Neural-network predictions.

La₂SbP in #166
functional: ML-r2SCAN+rVV10
crystal density: 5.77 g/cc